A (001) slab of PrNi₂Cu₃ (#44) was studied in ML-DFT-r2SCAN, where its E_surf equals 1.6 J m-2. A (011) slab of Y₂FeGaO₆ (#14) was studied in ML-DFT-r2SCAN, where its E_surf equals 1.5 J m-2.